Surrogate-model predictions

According to ML-estimated r2SCAN+rVV10, Pm-3m LaCd(100) on F-43m ZnSe(100) (remark: this method failed a lab check: work of separation) has a work of separation of 2.63 J/m².
According to ML-estimated r2SCAN+rVV10, tin (110) (I4_1/amd) grown on Ir4Si5 (001) (P2_1/m) has a work of separation of 2.13 J/m².
According to ML-estimated r2SCAN+rVV10, LaRu2 (100) (Fd-3m) grown on iron platinum (001) (P4/mmm) has a work of separation of 4.21 J/m².
According to ML-estimated r2SCAN+rVV10, aluminum (100) (Fm-3m) grown on calcium iodide (0001) (P-3m1) (remark: this method failed a lab check: work of separation) has a work of separation of 0.23 J/m².
At the ML-estimated r2SCAN+rVV10 level, Pd3S (110) (Cmcm) grown on beryllium (0001) (P6_3/mmc) shows a work of separation of 2.88 J/m².
According to ML-estimated r2SCAN+rVV10, platinum (100) (Fm-3m) grown on InGaAs2 (001) (P-4m2) [zincblende (100)] (remark: this method failed a lab check: work of separation) has a work of separation of 2.92 J/m².
According to ML-estimated r2SCAN+rVV10, LuRh2 (111) (Fd-3m) grown on hafnium oxide (100) (P4_2/nmc) (remark: this method failed a lab check: work of separation) has a work of separation of 2.13 J/m².
According to ML-estimated r2SCAN+rVV10, Fm-3m TaN(100) on Fm-3m Na2O(110) (remark: this method failed a lab check: work of separation) has a work of separation of 1.52 J/m².
According to ML-estimated r2SCAN+rVV10, scheelite-type calcium tungstate (112) with a tungsten (110) overlayer (remark: this method failed a lab check: a work of adhesion's change between two substrates) has a work of separation of 1.21 J/m².
At the ML-estimated r2SCAN+rVV10 level, Pt2Si3 (0001) (P6_3/mmc) grown on Sr2PdO3 (001) (Immm) (remark: this method failed a lab check: work of separation) shows a work of separation of 1.65 J/m².
At the ML-estimated r2SCAN+rVV10 level, I4/mcm Fe2B(101) on Pm-3n Mo3Ge(100) shows a work of separation of 3.89 J/m².
According to ML-estimated r2SCAN+rVV10, YCu5 (0001) (P6/mmm) grown on thorium mononitride (100) (Fm-3m) has a work of separation of 2.15 J/m².
At the ML-estimated r2SCAN+rVV10 level, cobalt monoboride (210) (Pnma) grown on tantalum nitride (10-11) (P-6m2) shows a work of separation of 4.42 J/m².
According to ML-estimated r2SCAN+rVV10, P63/mmc InGaO3(0001) on Fm-3m K2PdCl6(111) has a work of separation of 0.42 J/m².
According to ML-estimated r2SCAN+rVV10, nickel monoboride (010) (Cmcm) grown on LaCu2 (0001) (P6/mmm) has a work of separation of 2.93 J/m².
At the ML-estimated r2SCAN+rVV10 level, MnIr (101) (P4/mmm) grown on silver (111) (Fm-3m) shows a work of separation of 2.73 J/m².
According to ML-estimated r2SCAN+rVV10, FeNi3 (100) (Pm-3m) grown on strontium peroxide (001) (I4/mmm) (remark: this method failed a lab check: work of separation) has a work of separation of 4.04 J/m².
According to ML-estimated r2SCAN+rVV10, La(001) on MoSi-ended Mo3Si(001) (A15 structure) (remark: this method has passed no lab check, and failed one on pairs that react) has a work of separation of 2.93 J/m².
According to ML-estimated r2SCAN+rVV10, Cr(110) on Nb2C(01−12) (anti-CdI2 structure) (remark: this method has passed no lab check, and failed one on pairs that react) has a work of separation of 3.64 J/m².
At the ML-estimated r2SCAN+rVV10 level, iridium oxide (110) (P4_2/mnm) grown on Ta2GaC (0001) (P6_3/mmc) shows a work of separation of 4.97 J/m².
At the ML-estimated r2SCAN+rVV10 level, V2MoO8 (010) (Cmm2) grown on ZrGeTe4 (010) (Cmc2_1) shows a work of separation of 0.53 J/m².
At the ML-estimated r2SCAN+rVV10 level, Ti-terminated tetragonal perovskite-type lead titanate (100) with a lead (111) overlayer (remark: this method failed a lab check: a work of adhesion's change between two substrates) shows a work of separation of 0.5 J/m².
At the ML-estimated r2SCAN+rVV10 level, titanium carbide (100) (Fm-3m) grown on tetraindium tritelluride (010) (Pnnm) (remark: this method failed a lab check: work of separation) shows a work of separation of 0.5 J/m².
At the ML-estimated r2SCAN+rVV10 level, YbHg (111) (Pm-3m) grown on Pd4Se (100) (P-42_1c) shows a work of separation of 3.25 J/m².